According to ML-DFT (r2SCAN), the (211) surface plane of MnCoGaSi (F4̄3m, cubic) has a γ_surf of 1.38 J/m².

At the ML-RPBE level, the (112̄0) surface plane of NbFe₃Mg₂ (P3̄m1, trigonal) shows a RPBE Ead(OOH) of 2.08 eV.

According to ML-r²SCAN+rVV10, PbF₄ (2L) (remark: this method failed a lab check) has an ideal work of separation of 0.437 J/m².

According to ML-DFT (r2SCAN), V₅W₄Rh (P4/mmm, tetragonal) has a G-modulus of 80 GPa.

At the ML-r²SCAN+rVV10 level, Na₂Mg₂USe₆ (C2/m, monoclinic) shows a predicted VBM–CBM gap of 1.00 eV.

According to ML-r²SCAN+rVV10 with HSE06 band edges, a lanthanum-for-strontium substitution in RbSrCdCl₅ (C2/c, monoclinic) (at the allowed chemical potentials that minimize its formation energy) (remark: further charges may be stable) has a defect formation energy E^f for a mid-gap Fermi level of -0.43 eV.

At the ML-DFT (r2SCAN) level, ZnGa₃Fe₇W (Pm3̄m, cubic) shows a predicted VBM–CBM gap of 0.00 eV.

According to ML-DFT (r2SCAN), Ag9Au17Sb (Imm2) has a plasma frequency of 5.49 eV.

At the ML-r²SCAN+rVV10 with HSE06 band edges level, the Ni(111)–YAlO₃(010) (orthorhombic perovskite structure) interface shows an Ec − EF at the interface of 4.12 eV.

According to an ML model of the study of a defect (r²SCAN, against HSE06's band edges), V on Al's site in GaAlAsP (R3m) (remark: further charges may be stable) has an E_form (mid-gap Fermi level, growth conditions favoring the defect) of 1.44 eV.

At the ML-r²SCAN+rVV10 on a learned potential's paths level, Sb migration by the interstitial mechanism in Ba2ZnSb2 (Ibam) (path: the easiest) shows an E_mig of 0.50 eV.

At the ML-r²SCAN+rVV10 level, the (001) surface plane of BaLaBi₂Se₆ (P2₁/c, monoclinic) (from the bulk band edges) shows a VBM depth below vacuum of 4.64 eV.

At the ML-hybrid DFT (HSE06) level, the (100) surface of NaP2F7 (C2/c) (from the bulk band edges) shows a VBM depth below vacuum of 8.10 eV.

According to ML-DFT (r2SCAN), a-HfSiO₄ with a crystalline Hf₃AlN₄ overlayer, with 7 interfacial O atoms per nm² (remark: a learned potential made the glass) has an unrelaxed interfacial separation energy per unit area of 3.90 J/m².

According to ML-RPBE, the (213̄1) surface plane of Y₆AuBi₂ (P6̄2m, hexagonal) has an adsorption energy of atomic oxygen at the GGA-RPBE level of -3.57 eV.

At the ML-DFT (r2SCAN) level, a single H ↔ C site swap in C₆H₈N₄ (P2₁/c, monoclinic) (charge: 0) shows a defect formation energy E_form of a closely spaced antisite pair of 0.98 eV.

According to ML-DFT (r2SCAN), the Fe₃Ga/BeTe(001) interface has an interfacial energy of 2.21 J/m².

According to ML-hybrid DFT (HSE06), AlIn3Si3As10 (P-43m) has an optical dielectric constant of 12.7.

According to ML-r²SCAN+rVV10, amorphous W85Si15 oxide (remark: a learned potential made the glass) has a mass density (ρ) of 4.96 g/cm3.

According to ML-r²SCAN+rVV10, the (101̄1) surface plane of BaHo₂ (P6₃/mmc, hexagonal) has an electron work function of 2.68 eV.

According to ML-hybrid DFT (HSE06), a nitrogen-for-oxygen substitution in CdZn₄O₅ (I4̄m2, tetragonal) (remark: further charges may be stable) has a charge-state transition level (0/1−) referenced to the VBM of 1.53 eV.

According to an ML model of a learned potential, Si₂₇.₂₄La₁₀.₃₆Sc₀.₇₇O₄₂.₅₂N₁₉.₁ glass has a mass density (ρ) of 3.85 g/cm3.

At the ML-DD-RSH-CAM level, N on O's site in Ca6Y2Al4O15 (C2) (remark: further charges may be stable) shows a charge-state transition level (0/1−) referenced to the VBM of 3.66 eV.

At the ML-r²SCAN+rVV10 with HSE06 band edges level, P-3m1 ZrSe2(0001) on P63/mmc MoTe2(0001) shows a band offset VBM(ZrSe₂) − VBM(MoTe₂) of -0.35 eV.

At the ML-DFT (r2SCAN) level, Na2TiSb2Se6 (C2/m) shows an average electron effective mass of 3.7 mₑ.

At the ML-DFT (r2SCAN) level, the (111) surface plane of TcFe₄ (Fmmm, orthorhombic) shows an electron work function of 4.19 eV.

According to ML-DFT (r2SCAN), the (0001) surface plane of Zr₂SiC (P6₃/mmc, hexagonal) has a γ_surf of 2.28 J/m².

According to ML-hybrid DFT (HSE06), Na2AgPS4 (I-42m) has a predicted VBM–CBM gap of 3.03 eV.

At the ML-DFT (r2SCAN) level, amorphous Al62Si16Mg11K11 oxide (remark: a learned potential made the glass) shows an ε(0) of 7.34.

At the ML-r²SCAN+rVV10 level, AgIn₃₆Te₁₇S₁₈ (Cm, monoclinic) shows a formation energy of -0.50 eV per atom.

According to ML-r²SCAN+rVV10, Al(001) on ZrO2(100) (polar orthorhombic hafnia structure) (remark: this method failed a lab check) has a work of separation W_sep of 1.27 J/m².

According to ML-r²SCAN+rVV10, PbZrI6 (P-3m1) has a G-modulus of 6.7 GPa.